At the ML-DFT-r2SCAN level, SrAl₅Si₂ (space group Immm) shows a longitudinal elastic wave velocity (vl) of 6.01 km s⁻¹.

At the ML-DFT-r2SCAN level, Ga₂Fe₂Ir₄Se₁₁S₂ (space group P1) shows a longitudinal elastic wave velocity (vl) of 4.19 km s⁻¹.

According to ML-DFT-r2SCAN, Ce₃Ga₂Ni₁₂B (space group Cmmm) has a longitudinal elastic wave velocity (vl) of 5.12 km s⁻¹.

According to ML-DFT-r2SCAN, Sc3O2Se2 (space group C2/m) has a longitudinal elastic wave velocity (vl) of 6.07 km s⁻¹.

According to ML-r²SCAN+U, Ca₁₀Zr₂Ti₃Nb₂V₃O₃₅ (space group Cm) has a longitudinal elastic wave velocity (vl) of 6.90 km s⁻¹.

According to ML-r²SCAN+rVV10, Zn₃HgSe₄ (space group P4̄3m) has a longitudinal elastic wave velocity (vl) of 3.90 km s⁻¹.

According to ML-DFT-r2SCAN, Mn₃PbC (space group Pm3̄m) has a longitudinal elastic wave velocity (vl) of 4.40 km s⁻¹.

At the ML-r²SCAN+rVV10 level, BaCaNiGe (space group R3m) shows a longitudinal elastic wave velocity (vl) of 3.01 km s⁻¹.

At the ML-DFT-r2SCAN level, Pt₂CuAl (space group I4/mmm) shows a longitudinal elastic wave velocity (vl) of 4.73 km s⁻¹.

At the ML-DFT-r2SCAN level, SrYAuZn (space group F4̄3m) shows a longitudinal elastic wave velocity (vl) of 3.45 km s⁻¹.

According to ML-DFT-r2SCAN, Fe12Cr5 (space group R32) has a longitudinal elastic wave velocity (vl) of 6.05 km s⁻¹.

According to ML-DFT-r2SCAN, YRu₂SiN (space group P4/mmm) has a longitudinal elastic wave velocity (vl) of 6.75 km s⁻¹.

According to ML-DFT-r2SCAN, La₂Ni₄GaSi₃ (space group P4̄m2) has a longitudinal elastic wave velocity (vl) of 5.39 km s⁻¹.

According to ML-DFT-r2SCAN, Ir₂CrS₄ (space group Imma) has a longitudinal elastic wave velocity (vl) of 5.06 km s⁻¹.

At the ML-DFT-r2SCAN level, Ba4Sc4As2O13 (space group Ima2) shows a longitudinal elastic wave velocity (vl) of 5.71 km s⁻¹.

At the ML-DFT-r2SCAN level, Fe₃F₁₃ (space group Amm2) shows a longitudinal elastic wave velocity (vl) of 3.80 km s⁻¹.

At the ML-r²SCAN+U level, Ce3CaCoO6 (space group R-3c) shows a longitudinal elastic wave velocity (vl) of 5.60 km s⁻¹.

At the ML-DFT-r2SCAN level, Er₂Ga₁₃CoCu₃Os₃ (space group C2/m) shows a longitudinal elastic wave velocity (vl) of 4.70 km s⁻¹.

At the ML-DFT-r2SCAN level, CoRhPt (space group C2/m) shows a longitudinal elastic wave velocity (vl) of 5.09 km s⁻¹.

According to ML-DFT-r2SCAN, Ta₅Mn₈Al₂V₅ (space group Ibam) has a longitudinal elastic wave velocity (vl) of 5.37 km s⁻¹.

At the ML-r²SCAN+U level, Sr₂CaS₃O₁₂ (space group Pca2₁) shows a longitudinal elastic wave velocity (vl) of 5.31 km s⁻¹.

At the ML-DFT-r2SCAN level, Y₈Si₅ (space group C2/m) shows a longitudinal elastic wave velocity (vl) of 5.33 km s⁻¹.

According to ML-DFT-r2SCAN, CrRuIr₄ (space group C2/m) has a longitudinal elastic wave velocity (vl) of 5.69 km s⁻¹.

According to ML-DFT-r2SCAN, SmLiS₂ (space group P2₁/c) has a longitudinal elastic wave velocity (vl) of 5.02 km s⁻¹.

At the ML-DFT-r2SCAN level, Ba₃YRh₂O₉ (space group P3̄m1) shows a longitudinal elastic wave velocity (vl) of 6.16 km s⁻¹.

At the ML-DFT-r2SCAN level, La₁₀In₆Ga₄NiO (space group P4̄m2) shows a longitudinal elastic wave velocity (vl) of 3.70 km s⁻¹.

According to ML-DFT-r2SCAN, Zr₂CuRu (space group C2/m) has a longitudinal elastic wave velocity (vl) of 4.97 km s⁻¹.

According to ML-r²SCAN+U, V₅Cu₅Pb₂O₁₆ (space group P1̄) has a longitudinal elastic wave velocity (vl) of 4.67 km s⁻¹.

At the ML-DFT-r2SCAN level, Ba3Au2Si4 (space group C2/m) shows a longitudinal elastic wave velocity (vl) of 4.05 km s⁻¹.

According to ML-DFT-r2SCAN, LaGa (space group P21/m) has a longitudinal elastic wave velocity (vl) of 3.66 km s⁻¹.

According to ML-DFT-r2SCAN, Ru₂ZrZn (space group P4/mmm) has a longitudinal elastic wave velocity (vl) of 5.50 km s⁻¹.

According to ML-r²SCAN+rVV10, AgGa₅S₈ (space group P4̄2m) has a longitudinal elastic wave velocity (vl) of 4.41 km s⁻¹.